Surrogate-model predictions

Q: What does surrogate r²SCAN+rVV10 give for I-42d AgGaS2(103) deposited on Fd-3m Mg2GeO4(111)?
A: The work of separation per unit area is 1.59 J/m2.

Q: What does surrogate r²SCAN+rVV10 give for the Fe(110)–CaMoO4(112) interface (remark: this method failed a lab check: a work of adhesion's change between two substrates)?
A: The interface separation energy is 1.06 J/m2.

Q: What does surrogate r²SCAN+rVV10 give for Pbam Y4C5(100) deposited on P-3m1 MgI2(0001) (remark: this method failed a lab check: work of separation)?
A: The work of separation per unit area is 0.39 J/m2.

Task: estimate the surrogate r²SCAN+rVV10 result for F-43m HfPdSn(100) deposited on F-43m ZnTe(100).
Answer: work of separation per unit area 1.8 J/m2

Task: estimate the surrogate r²SCAN+rVV10 result for Fd-3m YIr2(110) deposited on F-43m CdSe(110) (remark: this method failed a lab check: work of separation).
Answer: work of separation per unit area 2 J/m2

Task: estimate the surrogate r²SCAN+rVV10 result for Fm-3m PtSn2(110) deposited on F-43m BP(110) (remark: this method failed a lab check: work of separation).
Answer: work of separation per unit area 1.76 J/m2

Task: estimate the surrogate r²SCAN+rVV10 result for I41md NbAs(001) deposited on F-43m BeTe(110) (remark: this method failed a lab check: work of separation).
Answer: work of separation per unit area 1.79 J/m2

Q: What does surrogate r²SCAN+rVV10 give for R-3m PdCoO2(01-12) deposited on Cmcm TiSi2(001)?
A: The work of separation per unit area is 2.6 J/m2.